Estimates from a network trained on simulations for real and hypothetical materials (not first-principles results)

Li2S(110)/HoNiSb(110) interface by ML-r2SCAN+rVV10 with HSE06 band edges (remark: 4f levels left out) → valence offset (film less substrate) -3.03 eV
orthorhombic Sn2SbN3 (Cmc2_1) by ML-DFT (r2SCAN) → static permittivity 14.7